Neural-network predictions for possibly hypothetical materials (not first-principles results).

ZnGd2O4 [R-3] | ML-r²SCAN | enthalpy of formation: -3.05 eV per atom
rhombohedral La₃O₃Cr [No. 148] | ML-r²SCAN+rVV10 | predicted bandgap: 0.00 eV
RuSe₂ (100) on a Si (110) substrate, lattice match 2 | ML-r²SCAN+rVV10 with HSE06 band edges | valence band offset of RuSe₂ with respect to Si: -0.91 eV
orthorhombic Sc₉MgRb₂Te₃O₂₄ [No. 46] | ML-r²SCAN | plasma energy ħω_p: 1.00 eV
CeZr3C2P2 [P21/m] | ML-GGA-PBEsol | bulk elastic modulus: 156 GPa
LiAu7Al2 [I4/mmm] | ML-r²SCAN | predicted bandgap: 0.00 eV
triclinic Cu₂MgLi₂SiS₄O [No. 2] | ML-r²SCAN+U | high-frequency dielectric constant: 4.89
Pu2GeO6 [Pnnm], (120) surface | an ML model of the study of adsorption in HSE06 (starting from r²SCAN's structures) | HSE06 adsorption energy of NH₃: -1.20 eV
Bi7Sb6As3O24 [Cm] | ML-r²SCAN | hole eff. mass: 3.4 m₀
monolayer PbI2 on Re(0001) | ML-r²SCAN+rVV10 with HSE06 band edges (remark: this method failed a lab check) | φ_Bn: -0.09 eV
non-crystalline aluminum zirconium lead oxide (Zr/(Al+Zr+Pb) = 0.3, Pb/(Al+Zr+Pb) = 0.06) | ML-r²SCAN+rVV10 (remark: a learned potential made the glass) | tensile modulus: 134 GPa
YPd₃/InGaP₂ (110) interface | ML-r²SCAN with HSE06 band edges (remark: this method failed a lab check) | φ_Bn: 0.87 eV
rhombohedral ordered ScSi₀.₂₅Ge₁.₇₅OsO₆ [No. 146] | ML-HSE06 | predicted bandgap: 2.38 eV
tetragonal magnesium rhodium thallium hydride Mg₃Rh₄Tl₂H [No. 139], V_H⁰, H-rich | ML-r²SCAN | E_form: 0.84 eV
hexagonal BaSr₂As₂Pt₅Au₄ [No. 194] | ML-r²SCAN | shear modulus of elasticity: 31.4 GPa
monoclinic In₄SiS₄(011) [No. 12], from the bulk band edges | ML-r²SCAN | ionization potential: 4.95 eV
orthorhombic In₄Th₅B₆O₂₅ [No. 42] | ML-r²SCAN | hole eff. mass: 5.1 m₀
non-crystalline ZrInSnON (27.9 at.% Zr, 7.2 at.% In, 2.6 at.% Sn, 43.6 at.% O and 18.7 at.% N) | ML-r²SCAN with HSE06's shift (remark: a learned potential made the glass; this method failed a lab check) | predicted optical band gap (Tauc): 3.14 eV
monoclinic scandium zirconium phosphide Sc₅Zr₂P₁₃(504̄) [No. 6] | ML-r²SCAN | E_surf: 1.02 J m⁻²
α-zinc molybdate(110) | ML-r²SCAN | ionization potential: 7.64 eV
TiRu/AlGaAs₂ (001) interface | ML-r²SCAN with HSE06 band edges (remark: this method failed a lab check) | φ_Bn: 0.87 eV
hexagonal SrMgBO₃F [No. 174] | ML-HSE06 | predicted bandgap: 5.94 eV
Pna21 MgSiN2(100) on Fm-3m Na2O(111) | ML-r²SCAN+rVV10 (remark: this method failed a lab check) | W_sep: 1.19 J m⁻²
triclinic AuGaTmNaBa₃O₉ [No. 1] | ML-r²SCAN and HSE06 | ε_s: 16.9
amorphous As42Y34Al24 oxide | ML-HSE06 (remark: a learned potential made the glass) | predicted energy gap including band tails: 4.95 eV
non-crystalline As-Sb-Ge-Te (27 at.% Sb, 17 at.% Ge and 10 at.% Te, balance As) | ML-r²SCAN+D3 (remark: a learned potential made the glass) | predicted electronic gap not counting tail states: 1.09 eV
monoclinic NiAg₅Ba intermetallic [No. 8] | ML-r²SCAN | predicted bandgap: 0.00 eV
Sr2Sn [Fm-3m], Sr migration by the vacancy mechanism, charge: 2, path: the easiest | ML-HSE06 on a learned potential's paths | activation barrier for hopping: 0.52 eV
cubic sodium telluride [No. 225], Teᵢ, in the growth that favours it most | ML-r²SCAN with HSE06 band edges (remark: further charges may be stable) | formation energy with the Fermi level at midgap: 1.36 eV
R-3m RbSmS2(10-14) on F-43m ScNiSb(100) | ML-r²SCAN+rVV10 (remark: this method failed a lab check) | W_sep: 1.18 J m⁻²
InGaSb (43.75% In)/In₀.₁₈₇₅Ga₀.₈₁₂₅As₀.₉₃₇₅Sb₀.₀₆₂₅, (001) orientation, at the in-plane lattice constant of In₀.₈₇₅Al₀.₁₂₅P | ML-HSE06+SOC (remark: this method failed a lab check) | valence band offset of In₀.₄₃₇₅Ga₀.₅₆₂₅Sb with respect to In₀.₁₈₇₅Ga₀.₈₁₂₅As₀.₉₃₇₅Sb₀.₀₆₂₅: 0.94 eV
YF₃ (111) (β-YF3 structure)–Li (110) interface | ML-r²SCAN+rVV10 with HSE06 band edges | φ_Bn: 2.31 eV